Predictions of a model fitted to DFT for materials that may not exist.

CuPO$_2$ [#62], nitrogen incorporated on the oxygen sublattice
functional: ML-HSE06
remark: further charges may be stable
trap level E$_t$ − E$_v$ (-/0): 0.74 eV

junction between GaAs$_{0.625}$P$_{0.375}$ and Zn$_{0.9375}$Mg$_{0.0625}$Se grown on AlP(110)
functional: ML-HSE06 with spin–orbit coupling
remark: this method failed a lab check
valence band offset of GaAs$_{0.625}$P$_{0.375}$ with respect to Zn$_{0.9375}$Mg$_{0.0625}$Se: 0.80 eV

W$_3$Mn$_3$PuY$_3$Na$_3$O$_{21}$ (201) surface [#8], from the bulk band edges
functional: ML-r2SCAN
ionization energy: 4.76 eV

AgVZr$_2$ (001) surface [#123]
functional: ML-RPBE
DFT-RPBE adsorption energy E$_{ads}$ of H: -0.66 eV

Si$_{0.75}$Sr$_{0.18}$Y$_{0.07}$O$_{1.13}$N$_{0.44}$ glass
functional: ML-r2SCAN
remark: a learned potential made the glass
estimated E$_g$ (with band tails): 3.56 eV

bilayer MoNBr3
functional: ML-r²SCAN+rVV10
remark: this method failed a lab check
interlayer separation energy: 0.184 J m-2

CaMn4Ge6 [I-42m], Ca migration by the interstitial mechanism, path: the easiest
functional: ML-r²SCAN on a learned potential's paths
activation barrier for hopping: 0.72 eV

Hf2Ta2Nb10TcMo6W3 [Cm], (401) surface
functional: ML-r2SCAN
surface energy per unit area: 2.76 J m-2

Ta$_8$Si$_3$Sn$_3$W$_2$ (001) surface [#140]
functional: ML-r2SCAN
work function φ: 4.13 eV

Sn$_3$Ir$_2$Ru [#187]
functional: ML-r2SCAN
heat of formation: -0.14 eV atom⁻¹

junction between SrSnO$_3$ and KTa$_{0.5}$Nb$_{0.5}$O$_3$ grown on NdGaO$_3$(001)
functional: an ML model of a dielectric-dependent hybrid with spin–orbit coupling
remark: this method failed a lab check
valence band offset of SrSnO$_3$ with respect to KTa$_{0.5}$Nb$_{0.5}$O$_3$: -0.47 eV

Al$_5$CuTi$_6$ [#65]
functional: ML-r2SCAN
G: 70 GPa